Ga2 Mg1 Ni3 (P4/mmm) by ML-r2SCAN => Drude plasma frequency 6.1 eV
amorphous Ta63Si25Mg10Ti2 oxynitride with 16% N by an ML model of a learned potential => mass density ρ$_{m}$ 5.8 g/cm³
Ag3 Mg2 Sn3 Sr14 (R$\bar{3}$m) by ML-r2SCAN => Drude plasma frequency 1.6 eV
Cu1 O6 Se2 Zn1 (P2$_{1}$/c) by ML-r2SCAN => hole effective mass 9 m_e
(021)-oriented B3 Bi1 Hf2 surface (Cmcm) by ML-r2SCAN => work function Φ 4.2 eV
MgSe/In$_{0.0625}$Al$_{0.9375}$As$_{0.0625}$P$_{0.9375}$ heterojunction on a (001) InP substrate by ML-HSE06+SOC (remark: this method failed a lab check) => conduction-band offset (In$_{0.0625}$Al$_{0.9375}$As$_{0.0625}$P$_{0.9375}$ minus MgSe) -0.6 eV
(100)-oriented Ca1 Te2 Zn1 surface (Pna2$_{1}$) by ML-r2SCAN => ionization energy 5.4 eV
zinc (Fm$\bar{3}$m), dilute-limit Nb incorporation by ML-r2SCAN => solution energy relative to the elemental solute 0.3 eV
film of LaZn (110) [Pm$\bar{3}$m] on Ca$_{2}$Nb$_{2}$O$_{7}$ (110) [Fd$\bar{3}$m] by ML-r2SCAN+rVV10 with HSE06 band edges (remark: this method failed a lab check) => n-type Schottky barrier height 0.2 eV
Ca4As2Se (R-3m), at 300 K by ML-r2SCAN => k$_{L}$ (no isotope scattering) 2.9 W/(m·K)
Im-3m Ra(110) on Immm K2PtS2(001) by ML-r2SCAN+rVV10 with HSE06 band edges (remark: this method failed a lab check) => n-type Schottky barrier height 0.3 eV
film of Au (111) [Fm$\bar{3}$m] on CaTiO$_{3}$ (010) [Pnma] by ML-r2SCAN+rVV10 with HSE06 band edges (remark: this method failed a lab check) => n-type Schottky barrier height 0.9 eV
Si13 Ta20 (C2/c) by ML-r2SCAN => estimated band gap 0.0 eV
Bi12 N1 O20 (I23), Bi_N + N_Bi antisite pair, charge: 0 by ML-r2SCAN+U => close anti-site pair energy 1.5 eV
Au1 La1 Mg1 P2 (P3m1), temperature: 300 K by ML-r2SCAN => k$_{L}$ (no isotope scattering) 1.6 W/(m·K)
As1 B1 O3 (P$\bar{1}$), point defect $\mathrm{H_{i}}$ by ML-r2SCAN with HSE06 band edges (remark: further charges may be stable) => (0/-) acceptor level above the valence band 3.3 eV